| crystal | method | remark | n-SBH [eV] |
|---|---|---|---|
| La on GaN (0001̄) | ML-r2SCAN with HSE06 band edges | this method failed a lab check | 0.69 |
| YCu5 on Ge(110) | ML-r2SCAN with HSE06 band edges | this method failed a lab check | 0.45 |
| ZrIr3 on β-Ga2O3(-201) | ML-r2SCAN with HSE06 band edges | this method failed a lab check | 0.13 |
| Ti₃Pd₅ on InAlAs₂ (110) | ML-r2SCAN with HSE06 band edges | this method failed a lab check | 0.47 |
| Nb₃Sn on β-Ga₂O₃ (2̄01) | ML-r2SCAN with HSE06 band edges | this method failed a lab check | -0.01 |
| Pd₅B₂ on GaP (001) | ML-r2SCAN with HSE06 band edges | this method failed a lab check | 1.29 |
| NbZn₃ on GaAs (001) | ML-r2SCAN with HSE06 band edges | this method failed a lab check | 0.61 |
| Ti₃Rh₅ on Si (001) | ML-r2SCAN with HSE06 band edges | this method failed a lab check | 0.57 |